Estimates from a network trained on simulations for real and hypothetical materials (not simulated directly)

formula; functional; remark; n-type SBH [eV]
Pm3̄m ScAl₃(110) contact on P2/c ScTaO₄(010); ML-r2SCAN+rVV10 with HSE06 band edges; this method failed a lab check; 0.9
Fd3̄m PrMg₂(100) contact on Fm3̄m ScN(100); ML-r2SCAN+rVV10 with HSE06 band edges; "this method failed a lab check; 4f levels left out"; -0.1